Values estimated by a neural network (not calculations):

At the ML-DFT (r2SCAN) level, a Sn2MgTe(010) slab (Cmcm, no. 63) shows an E_vac − EF of 4.29 eV.

According to ML-DFT (r2SCAN), a Ni2IrPt(01-15) slab (R-3m, no. 166) has an E_vac − EF of 5.13 eV.

At the ML-DFT (r2SCAN) level, a Sc35Ta3ZnCo7Ag14(120) slab (Pbam, no. 55) shows an E_vac − EF of 3.43 eV.

According to ML-DFT (r2SCAN), a V2Ti7O6(111) slab (C2/m, no. 12) has an E_vac − EF of 3.26 eV.